Compound, Space group, Functional, Remark, Result
Mn2Cu2Ni15Os, P-1, ML-r²SCAN, -, K0 205 GPa
junction between Si1−xGex (x = 0.21875) and Si1−xSnx (x = 0.125) on Si0.6875Ge0.3125(001), -, ML-HSE06 + spin-orbit coupling, this method failed a lab check, conduction band offset Ec(Si0.875Sn0.125) − Ec(Si0.78125Ge0.21875) 0.0 eV